Neural-network predictions for materials that may not exist (not first-principles results):

Calculations on ZrTa(AsO4)3 (R3m) with ML-r²SCAN yield an electron effective mass of 2.2 m_e. With ML-r²SCAN, we obtain for K2Cu3N4O12F4 (P2_1/c, no. 14) an electron effective mass of 16 m_e. With ML-r2SCAN+rVV10, we obtain for Ba3Al2As4 (P63/mmc) an electron effective mass of 0.7 m_e. Calculations on C14H12Br4 (P-1) with ML-r2SCAN+rVV10 yield an electron effective mass of 3 m_e. Calculations on LaGd3Cr4Br24 (I2_12_12_1, no. 24) with ML-r2SCAN+U+rVV10 yield an electron effective mass of 9 m_e. Calculations on CaAu2GeS4 (I222, no. 23) with ML-r2SCAN+rVV10 yield an electron effective mass of 0.4 m_e. With ML-r²SCAN, we obtain for Rb5MgNbHgF14 (Fm-3m) an electron effective mass of 5 m_e. With ML-r²SCAN, we obtain for Rb2Mg2Ti2O7 (Ama2) an electron effective mass of 4 m_e. Calculations on Mn2SiB16O7 (R-3c, no. 167) with ML-r²SCAN yield an electron effective mass of 0.8 m_e. Calculations on Na2Bi2PaSe6 (C2/m) with ML-r2SCAN+rVV10 yield an electron effective mass of 1.4 m_e. Calculations on C19H17FO2 (P2_1, no. 4) with ML-r2SCAN+rVV10 yield an electron effective mass of 8 m_e. Calculations on CaMg3Ti3Ga6O20 (P2/c, no. 13) with ML-r2SCAN+rVV10, without spin-orbit coupling, over all directions yield an electron effective mass of 7 m_e. Calculations on PbNb2(V2O7)3 (P2_1/c, no. 14) with ML-r2SCAN+U yield an electron effective mass of 3 m_e. Calculations on Cd5CaCl12 (C2/m, no. 12) with ML-r2SCAN+U+rVV10 yield an electron effective mass of 0.4 m_e. With ML-r²SCAN, we obtain for RbAlO2 (rubidium aluminate) (R-3m, no. 166) an electron effective mass of 0.4 m_e. Calculations on Sr6ZrO8 (Fm-3m, no. 225) with ML-r²SCAN yield an electron effective mass of 0.6 m_e. Calculations on KTl3F6 (P2_1/c, no. 14) with ML-r²SCAN yield an electron effective mass of 1.8 m_e. Calculations on Rb5Nb2S4Br9 (Immm, no. 71) with ML-r2SCAN+rVV10 yield an electron effective mass of 5 m_e. With ML-r2SCAN+rVV10, we obtain for LiPdPaTe3 (Cmcm) an electron effective mass of 13 m_e. With ML-r²SCAN, we obtain for Ba2Ca2ErBi2SbS10 (P1, no. 1) an electron effective mass of 0.5 m_e. Calculations on C11H11MnN2O3S (P-1, no. 2) with ML-r2SCAN+rVV10 yield an electron effective mass of 9 m_e. With ML-r2SCAN+U, we obtain for CaSrMn2O6 (P6_3/mmc, no. 194) an electron effective mass of 1.6 m_e. With ML-r²SCAN, we obtain for K5Li3InSe8 (P1, no. 1) an electron effective mass of 1.1 m_e. With ML-r2SCAN+rVV10, we obtain for Ag2Rb2SeS3 (C2, no. 5) an electron effective mass of 0.6 m_e.